Estimates from a network trained on simulations for known or invented materials (not first-principles results)

## BaInNb2O6 (space group Fm-3m)
ML-DFT (r2SCAN) results
incompressibility: 190 GPa

## Pd5Fe19P12 (space group P-62m)
ML-DFT (r2SCAN) results
incompressibility: 155 GPa